1. Pm-3m Pd3Sn(100) on Cmcm AlC(001): ML-r2SCAN+rVV10 (remark: this method failed a lab check) work of separation per unit area 3.43 J m-2
2. cubic HgSr$_{3}$Te$_{4}$ [P$\bar{4}$3m]: ML-HSE06 with spin-orbit coupling where it matters, averaged at 300 K, over all directions avg. m$_{h}$* at the HSE06 level 1.31 m_e
3. junction between Cd$_{0.8125}$Zn$_{0.1875}$Se and In$_{0.5}$Al$_{0.5}$As$_{0.375}$P$_{0.625}$, coherently strained to (001)-oriented ZnSe$_{0.1875}$Te$_{0.8125}$: ML-HSE06+SOC (remark: this method failed a lab check) E$_{c}$(In$_{0.5}$Al$_{0.5}$As$_{0.375}$P$_{0.625}$) - E$_{c}$(Zn$_{0.1875}$Cd$_{0.8125}$Se) 0.70 eV
4. triclinic Li$_{2}$Zn$_{2}$Ga$_{2}$SnN$_{6}$ [P$\bar{1}$]: ML-HSE06 estimated bandgap 2.05 eV
5. Hf$_{2}$Ga$_{3}$/InP(110) stack: ML-r2SCAN with HSE06 band edges (remark: this method failed a lab check) n-type barrier height 0.29 eV
6. monoclinic Pr$_{2}$(HPO$_{3}$)$_{3}$·H$_{2}$O [P2$_{1}$/c], (010) surface plane, from the bulk band edges: ML-r2SCAN (remark: 4f levels left out) VBM depth below vacuum 7.53 eV
7. monoclinic Ba$_{2}$LaRu$_{3}$O$_{12}$ [C2/m], (111) surface plane: ML-r2SCAN work function Φ 5.10 eV
8. MgPd/3C-SiC(001) stack: ML-r2SCAN with HSE06 band edges (remark: this method failed a lab check) n-type barrier height 0.65 eV
9. cubic PbSe(100) on top of hexagonal MoSe$_{2}$(0001): ML-r2SCAN+rVV10 (remark: this method failed a lab check) work of separation per unit area 0.39 J m-2
10. tetragonal Pd$_{2}$InAl [P4/mmm], (110) surface plane: ML-r2SCAN work function Φ 4.64 eV
11. triclinic C$_{6}$H$_{3}$B$_{3}$F$_{9}$Na$_{3}$ [P$\bar{1}$], (001) surface plane: ML-r2SCAN+rVV10 surface energy per unit area 0.18 J m-2
12. orthorhombic AlLaTeS$_{2}$ [Cmc2$_{1}$]: ML-r2SCAN+rVV10 shear elastic modulus 20.1 GPa